palmierite-type Ba3P2O8; ML-HSE06; optical permittivity ε_opt: 3.00
fresnoite-type K2V3O8; ML-HSE06; optical permittivity ε_opt: 3.13